Machine-learning estimates, not calculations

Q: What does ML-predicted r2SCAN+rVV10 give for Ta5Ge3(101) with a PrB6(111) overlayer?
A: The work of separation is 3 J/m².

Task: estimate the ML-predicted r2SCAN+rVV10 result for V5Si3(101) with a tetragonal MoO2(100) overlayer.
Answer: work of separation 3.4 J/m²

Q: What does ML-predicted r2SCAN+rVV10 give for CsAu(110) with a Ti3InN(110) overlayer (remark: this method failed a lab check: work of separation)?
A: The work of separation is 1.6 J/m².

Task: estimate the ML-predicted r2SCAN+rVV10 result for Ba3V2O8(0001) with a LaCu2(0001) overlayer (remark: this method failed a lab check: work of separation).
Answer: work of separation 0.5 J/m²

Task: estimate the ML-predicted r2SCAN+rVV10 result for MgTi2O5(001) with a PtCoO2(0001) overlayer (remark: this method failed a lab check: work of separation).
Answer: work of separation 2.7 J/m²

Q: What does ML-predicted r2SCAN+rVV10 give for I-42d CuGaS2(110) on P63/mmc LiO(11-20)?
A: The work of separation is 0.9 J/m².

Q: What does ML-predicted r2SCAN+rVV10 give for Cmcm ScGe(010) on C2/m In2Ge2O7(110) (remark: this method failed a lab check: work of separation)?
A: The work of separation is 2.3 J/m².

Task: estimate the ML-predicted r2SCAN+rVV10 result for Al4CO4(110) with a ScPt(110) overlayer (remark: this method failed a lab check: work of separation).
Answer: work of separation 1.5 J/m²